Values estimated by a neural network for materials that may not exist:

| crystal | functional | remark | modulus of elasticity in tension [GPa] |
|---|---|---|---|
| a-Ge-Ga (9 at.% Ga, balance Ge) | ML-r2SCAN+rVV10 | a learned potential made the glass | 80 |
| amorphous Co-Sn-Sb-Ge alloy (18 at.% Sn, 16 at.% Sb and 10 at.% Ge, balance Co) | ML-r2SCAN+rVV10 | a learned potential made the glass | 89 |
| amorphous Ta66Ti34 | ML-r2SCAN meta-GGA | a learned potential made the glass; the modulus is about 15% above a fully relaxed glass's | 114 |
| a-SiZrBON (22.2 at.% Si, 8.7 at.% Zr, 5.5 at.% B, 50.9 at.% O and 12.7 at.% N) | ML-r2SCAN+rVV10 | a learned potential made the glass | 89 |
| a-Sn-Zr-O (cation ratio Sn:Zr = 66:34) | ML-r2SCAN+rVV10 | a learned potential made the glass | 130 |
| a-BaAlON (25 at.% Ba, 23.1 at.% Al, 36.3 at.% O and 15.6 at.% N) | ML-r2SCAN+rVV10 | a learned potential made the glass | 64 |
| amorphous Ni-P-Co alloy (22 at.% P and 10 at.% Co, balance Ni) | ML-r2SCAN meta-GGA | a learned potential made the glass; the modulus is about 15% above a fully relaxed glass's | 123 |
| a-Si-Nb-Co-Zr (11 at.% Nb, 10 at.% Co and 7 at.% Zr, balance Si) | ML-r2SCAN meta-GGA | a learned potential made the glass; the modulus is about 15% above a fully relaxed glass's | 136 |
| amorphous Pt oxynitride with 26% N | ML-r2SCAN+rVV10 | a learned potential made the glass | 90 |
| glassy Bi2O3/TiO2-doped SiO2 (6.4 mol% Bi2O3 and 5.3 mol% TiO2) | ML-r2SCAN+rVV10 | a learned potential made the glass | 59 |
| amorphous C77B20Si3 at 2.049 g/cm³ | ML-r2SCAN+rVV10 | a learned potential made the glass | 219 |
| amorphous zirconium niobium phosphorus oxide (Nb/(Zr+Nb+P) = 0.2, P/(Zr+Nb+P) = 0.06) | ML-r2SCAN+rVV10 | a learned potential made the glass | 119 |
| amorphous silicon phosphorus germanium oxide (Si0.79P0.13Ge0.08O2.065) | ML-r2SCAN+rVV10 | a learned potential made the glass | 62 |
| a-Ge-Si-Hf-O (cation ratio Ge:Si:Hf = 52:29:19) | ML-r2SCAN+rVV10 | a learned potential made the glass | 60 |
| amorphous Ti54Nb46 oxide | ML-r2SCAN+rVV10 | a learned potential made the glass | 94 |
| a-Pb-H-N (6 at.% H and 4 at.% N, balance Pb, ρ = 2.337 g/cm³) | ML-r2SCAN+rVV10 | a learned potential made the glass | 42 |
| a-Te-Sb-Ge (32 at.% Sb and 32 at.% Ge, balance Te) | ML-r2SCAN+rVV10 | a learned potential made the glass | 30 |
| a-Se-As-Ge (29 at.% As and 26 at.% Ge, balance Se) | ML-r2SCAN+rVV10 | a learned potential made the glass | 23 |
| a-Zn2TeSe7 | ML-r2SCAN+rVV10 | a learned potential made the glass | 20 |
| amorphous Hf53Y28Ni19 oxide | ML-r2SCAN+rVV10 | a learned potential made the glass | 132 |
| amorphous indium titanium oxide (Ti/(In+Ti) = 0.44) | ML-r2SCAN+rVV10 | a learned potential made the glass | 113 |
| amorphous aluminum strontium tellurium oxide (Sr/(Al+Sr+Te) = 0.26, Te/(Al+Sr+Te) = 0.04) | ML-r2SCAN+rVV10 | a learned potential made the glass | 93 |
| a-Te-Se-Sb (24 at.% Se and 20 at.% Sb, balance Te) | ML-r2SCAN+rVV10 | a learned potential made the glass | 20 |
| amorphous tin gallium aluminum zinc oxide (Sn0.78Ga0.09Al0.07Zn0.06O1.86) | ML-r2SCAN+rVV10 | a learned potential made the glass | 130 |
| amorphous silicon zinc oxide (Si0.89Zn0.11O1.89) | ML-r2SCAN+rVV10 | a learned potential made the glass | 63 |
| amorphous In81Si8Ge6Hf5 oxide | ML-r2SCAN+rVV10 | a learned potential made the glass | 105 |
| a-Te-Sb-Al (29 at.% Sb and 15 at.% Al, balance Te) | ML-r2SCAN+rVV10 | a learned potential made the glass | 23 |
| amorphous Sc50Hf50 oxynitride with 10% N | ML-r2SCAN+rVV10 | a learned potential made the glass | 147 |
| amorphous Sb19As18Co12Te51 | ML-r2SCAN+rVV10 | a learned potential made the glass | 25 |
| a-SiC0.961 (ρ = 2.259 g/cm³) | ML-r2SCAN+rVV10 | a learned potential made the glass | 178 |
| amorphous niobium lanthanum oxide (Nb0.94La0.06O2.44) | ML-r2SCAN+rVV10 | a learned potential made the glass | 65 |
| amorphous hafnium aluminum zirconium indium oxide (Al/(Hf+Al+Zr+In) = 0.28, Zr/(Hf+Al+Zr+In) = 0.25, In/(Hf+Al+Zr+In) = 0.08) | ML-r2SCAN+rVV10 | a learned potential made the glass | 144 |